* ZrVSi on InP(001): ML-r2SCAN with HSE06 band edges (remark: this method failed a lab check) electron barrier 0.29 eV
* Zr$_5$Si$_3$/c-BN(110) interface: ML-r2SCAN with HSE06 band edges (remark: this method failed a lab check) electron barrier 2.92 eV
* YIr/SiGe(001) interface: ML-r2SCAN with HSE06 band edges (remark: this method failed a lab check) electron barrier 0.39 eV
* V2B3 on Si(111), with segregated Se: ML-r2SCAN with HSE06 band edges (remark: this method failed a lab check) electron barrier 0.44 eV
* WB$_2$/InAs(001) interface: ML-r2SCAN with HSE06 band edges (remark: this method failed a lab check) electron barrier -0.46 eV
* Nb$_4$N$_5$/diamond(001) interface: ML-r2SCAN with HSE06 band edges (remark: this method failed a lab check) electron barrier 4.26 eV
* WRh$_3$/Ge(110) interface: ML-r2SCAN with HSE06 band edges (remark: this method failed a lab check) electron barrier 0.60 eV
* Cr$_3$Ge/GaN(000$\bar{1}$) interface: ML-r2SCAN with HSE06 band edges (remark: this method failed a lab check) electron barrier 0.88 eV
* ScRh/β-Ga$_2$O$_3$(001) interface: ML-r2SCAN with HSE06 band edges (remark: this method failed a lab check) electron barrier -0.11 eV
* ZrGe/Ga$_2$AsSb(001) interface: ML-r2SCAN with HSE06 band edges (remark: this method failed a lab check) electron barrier 0.07 eV
* MoNi4 on O-terminated diamond(111): ML-r2SCAN with HSE06 band edges (remark: this method failed a lab check) electron barrier 3.75 eV
* La3S4 on diamond(111): ML-r2SCAN with HSE06 band edges (remark: this method failed a lab check) electron barrier 3.83 eV